Neural-network predictions

Q: What does ML-DD-r2SCANH with spin-orbit coupling give for Zn<sub>4</sub>Sb<sub>2</sub>O<sub>9</sub> [P-3c1]?
A: The estimated band gap is 4.19 eV.

Task: estimate the ML-HSE06 result for Y8HfZr7Sb8O48 [P-1].
Answer: estimated band gap 5.07 eV

Task: estimate the ML-HSE06 result for Al<sub>3</sub>KGeSb<sub>2</sub> [C2/c].
Answer: estimated band gap 0.80 eV

Q: What does ML-HSE06 give for Cd<sub>2</sub>NaCs<sub>3</sub>F<sub>9</sub> [P-3m1]?
A: The estimated band gap is 0.00 eV.

Task: estimate the ML-HSE06 result for MnBPbS2O10 [P21/c].
Answer: estimated band gap 4.29 eV

Q: What does ML-HSE06 give for Li<sub>2</sub>CsAsSe<sub>4</sub> [I222]?
A: The estimated band gap is 2.00 eV.

Q: What does ML-HSE06 give for BaLa<sub>3</sub>Sc<sub>4</sub>O<sub>12</sub>H [Pm]?
A: The estimated band gap is 5.54 eV.

Q: What does ML-HSE06 give for Sn<sub>12</sub>PdCs<sub>2</sub> [C2/c]?
A: The estimated band gap is 0.38 eV.

Task: estimate the ML-HSE06 result for ordered KCd<sub>0.5</sub>Zn<sub>0.5</sub>As [Ibam].
Answer: estimated band gap 1.09 eV

Task: estimate the ML-HSE06 result for Pd<sub>2</sub>NaCs<sub>4</sub>F<sub>13</sub> [Immm].
Answer: estimated band gap 3.89 eV

Task: estimate the ML-HSE06+D3 result for SnHgAg<sub>2</sub>TeO<sub>3</sub> [Cm].
Answer: estimated band gap 0.15 eV

Task: estimate the ML-HSE06 result for Ba8Mn4O13 [C2].
Answer: estimated band gap 2.71 eV